{"compound": "thallium mercury tin sulfide Tl2HgSnS4", "space_group": "I-42m", "method": "ML-HSE06 with spin-orbit coupling where it matters, over all directions", "average electron effective mass [mₑ]": 0.43}
{"compound": "BaSbSn", "space_group": "Pbam", "method": "ML-HSE06", "predicted VBM–CBM gap [eV]": 0.00}
{"compound": "non-crystalline Ge57S43 (at.%)", "method": "ML-r2SCAN+D3", "remark": "a learned potential made the glass", "predicted Eg excluding tail states [eV]": 1.44}
{"compound": "ordered Cs0.5Li0.5Br", "space_group": "Cmcm", "method": "ML-r2SCAN+rVV10", "average electron effective mass [mₑ]": 0.38}